WNb2Si2 (space group P4/mbm) by ML-r2SCAN -> worst-axis resistivity scaling figure of merit ρ0 × λ 15 ×10⁻¹⁶ Ω m²